Rough figures, taken from calculations and perturbed at random

approximate HSE06 predicts that a nearest-neighbor pair of Ti at a Ga site and Sn at a Ga site in beta-Ga2O3 [C2/m] has a binding energy when E_F lies at the conduction band's bottom of -0.33 eV. approximate HSE06 predicts that the F_O-V_O complex in wurtzite ZnO [P63mc] has a binding energy (Fermi level at mid-gap) of -0.19 eV. approximate HSE06 gives N on O's site next to a vacancy of Al in α-Al2O3 (remark: N_O–v_Al(+2) can rearrange into a lower defect; N_O–v_Al can rearrange into a lower defect) a ε(+4/+2) − E_V of 1.18 eV. approximate HSE06 gives F(O) diffusing via V(O) in charge state +1 in HfO2 (monoclinic) a diffusion barrier (within the (1 0 0) plane) of 3.48 eV. approximate HSE06 gives O on C's site next to P on C's site in 4H-SiC a ε(+3/+1) above the valence band maximum of 0.89 eV. approximate HSE06 predicts that the In_Sn-Nb_Sn complex in rutile SnO2 [P42/mnm] has a binding energy in the neutral charge state of 2.68 eV. approximate r2SCAN predicts that tungsten hopping via vacancies in TiO2 [I41/amd] (anatase, on Ti's site, paired with a vacancy of Ti, charge -2) has a migration barrier (along [1 0 0]) of 3.02 eV. approximate HSE06 gives a nearest-neighbor pair of gallium in place of one germanium atom and aluminum at a germanium site in rutile GeO2 a transition level below conduction band (-1/-2) of 2.26 eV. approximate HSE06 gives Fe in place of one Ga atom next to a H_i interstitial in wurtzite GaN [P63mc] a binding energy with pair and constituents neutral of 1.81 eV. approximate r2SCAN gives H interstitial in the -1 charge state in zircon, ZrSiO4 a rate-limiting migration barrier (in all three dimensions) of 0.08 eV. approximate HSE06 predicts that Be on C's site next to interstitial C in diamond (remark: Be_C–C_i(+2) has rearranged away from the named sites) has a fixed-charge binding energy (q = +2) of 10.82 eV. approximate r2SCAN meta-GGA gives interstitial vanadium diffusion in cubic Si [#227] (diamond-cubic, charge state 0, unpaired electrons: 1) (remark: If the spin changes on the way, to 5 unpaired electrons, the barrier in r2SCAN could be as low as 1.18 eV; In HSE06 the form with 5 unpaired electrons is 0.09 eV lower, and its own barrier is 1.00 eV; If the spin changes on the way, to 3 unpaired electrons, the barrier in r2SCAN could be as low as 1.38 eV; If the spin changes on the way, to 3 unpaired electrons, the barrier in HSE06 could be as low as 1.12 eV) a migration barrier in all three dimensions of 1.37 eV. approximate HSE06 gives the nearest-neighbour pair of Al occupying one Sc site and Al substituting for Sc in bixbyite Sc2O3 an energy gain upon Al_Sc(-1) + Al_Sc(0) → Al_Sc–Al_Sc(-1) of -0.24 eV. approximate HSE06 predicts that the nearest-neighbour pair of Al substituting for Zr and Ca occupying one Zr site in m-ZrO2 (remark: the host may rearrange around Al_Zr–Ca_Zr(+1); a lower state of Al_Zr–Ca_Zr(+1) may be missing; the host may rearrange around Al_Zr(+1); the host may rearrange around Ca_Zr(0)) has a Fermi-level-dependent binding energy at the host's own trapped hole's level of 1.78 eV. approximate HSE06 gives the Zn_Ga substitutional defect adjacent to Zn occupying one Ga site in InGaZnO4 [P2/m] (an ordered alloy) a binding energy of the complex formed via Zn_Ga(-1) + Zn_Ga(-1) → Zn_Ga–Zn_Ga(-2) of -0.24 eV. approximate r2SCAN predicts that the interstitial Ta atom in charge state +2 in litharge-type SnO (unpaired electrons: 1) (remark: r2SCAN's barrier changed by +0.33 eV from the smaller supercell to the larger, so it may not be converged in the cell's size; In r2SCAN a form with the displaced host atom further from the guest, or the host further rearranged, lies up to 0.5 eV below the lowest compact form) has a rate-limiting migration barrier (within the (0 0 1) plane) of 1.92 eV. approximate HSE06 gives the Ca_Al-H_i pair in wurtzite AlN [P63mc] an energy released by the reaction Ca_Al(0) + H_i(+1) → Ca_Al–H_i(+1) of 0.9 eV. approximate HSE06 predicts that the first-neighbour pair formed by a single H interstitial and a single B atom replacing Mg in rock-salt MgO has a complex binding energy for total charge 0 of 4.7 eV. approximate HSE06 gives Sn on Si's site next to interstitial K in alpha-quartz SiO2 [P3221] a binding energy (positive if they attract) (Sn_Si(0) + K_i(+1) → Sn_Si–K_i(+1)) of 0.21 eV. approximate HSE06 predicts that vanadium migration by the interstitial mechanism in WS2 [P63/mmc] (bulk 2H, charge +2, unpaired electrons: 3) (remark: r2SCAN's barrier changed by -0.15 eV from the smaller supercell to the larger, so it may not be converged in the cell's size) has a migration barrier (within the (0 0 1) plane) of 1.39 eV. approximate HSE06 predicts that a vacancy of Mo next to a vacancy of Mo in bulk 2H-MoS2 (remark: v_Mo–v_Mo(-1) can rearrange into a lower defect; v_Mo–v_Mo can rearrange into a lower defect; the host may rearrange around v_Mo–v_Mo(-1)) has a pair binding energy (v_Mo(-1) + v_Mo(0) → v_Mo–v_Mo(-1)) of 2.62 eV. approximate HSE06 gives B(i) in the -1 charge state in Si2N2O [Cmc21] (orthorhombic) a diffusion barrier (within the (0 0 1) plane) of 3.62 eV. approximate r2SCAN predicts that Mo in interstitial configuration carrying total charge +2 in BeO (wurtzite, unpaired electrons: 2) has a long-range migration barrier (within the (0 0 1) plane) of 1.63 eV. approximate HSE06 gives a nearest-neighbor pair of substitutional nitrogen on the oxygen sublattice and a N_O substitution in cubic Y2O3 [Ia-3] a binding energy of the -2 complex of -0.31 eV.